Machine-learning estimates, not calculations

{"compound": "Ia-3 Y2O3(110) on P2/c ScTaO4(110)", "method": "ML-predicted r²SCAN+rVV10", "work of separation [J/m²]": 2.77}
{"compound": "Mo3Ge(100) (Pm-3n) with a NbAu2(10-10) (P6/mmm) overlayer", "method": "ML-predicted r²SCAN+rVV10", "work of separation [J/m²]": 5.07}
{"compound": "W(110) (Pm-3n) with a Pt3Ge2(100) (Pnma) overlayer", "method": "ML-predicted r²SCAN+rVV10", "work of separation [J/m²]": 4.6}
{"compound": "KBr(100) (Fm-3m) with a NbC(100) (Fm-3m) overlayer", "method": "ML-predicted r²SCAN+rVV10", "remark": "this method failed a lab check: work of separation", "work of separation [J/m²]": 0.43}
{"compound": "TiN(001) on Sc-ended ScB2(0001) (aluminium diboride structure)", "method": "ML-predicted r²SCAN+rVV10", "remark": "this method has passed no lab check, and failed one on pairs that react", "work of separation [J/m²]": 2.04}
{"compound": "IrSi(101) (Pnma) with a Cu(100) (Fm-3m) overlayer", "method": "ML-predicted r²SCAN+rVV10", "work of separation [J/m²]": 3.26}
{"compound": "Zn(0001) (P6_3/mmc) with a CuSe2(001) (Pnnm) overlayer", "method": "ML-predicted r²SCAN+rVV10", "work of separation [J/m²]": 0.99}
{"compound": "Sb2TeSe2(0001) (R3m) with an AlAs(111)A (F-43m) overlayer", "method": "ML-predicted r²SCAN+rVV10", "work of separation [J/m²]": 0.48}
{"compound": "TaN(100) (Fm-3m) with an YH2(110) (Fm-3m) overlayer", "method": "ML-predicted r²SCAN+rVV10", "work of separation [J/m²]": 1.91}
{"compound": "Ba(110)/TaN(10−11) (ε-TaN type) stack", "method": "ML-predicted r²SCAN+rVV10", "remark": "this method has passed no lab check, and failed one on pairs that react", "work of separation [J/m²]": 1.93}
{"compound": "Ti(0001)/molybdite-structured MoO3(100) stack", "method": "ML-predicted r²SCAN+rVV10", "remark": "this method failed a lab check: a work of adhesion's change between two substrates", "work of separation [J/m²]": 4.89}
{"compound": "CdSe(11-20) (P6_3mc) with a Nb(110) (Im-3m) overlayer", "method": "ML-predicted r²SCAN+rVV10", "remark": "this method failed a lab check: work of separation", "work of separation [J/m²]": 2.1}
{"compound": "Fm-3m ThN(100) on I4/mcm Cr5B3(001)", "method": "ML-predicted r²SCAN+rVV10", "work of separation [J/m²]": 3.67}
{"compound": "InP(100) (F-43m) with a Co(110) (Fm-3m) overlayer", "method": "ML-predicted r²SCAN+rVV10", "remark": "this method failed a lab check: work of separation", "work of separation [J/m²]": 2.69}
{"compound": "Ag2BaS2(0001) (P-3m1) with a Li2O(111) (Fm-3m) overlayer", "method": "ML-predicted r²SCAN+rVV10", "work of separation [J/m²]": 0.53}
{"compound": "BeS(110) (F-43m) with a LaSn3(110) (Pm-3m) overlayer", "method": "ML-predicted r²SCAN+rVV10", "remark": "this method failed a lab check: work of separation", "work of separation [J/m²]": 0.8}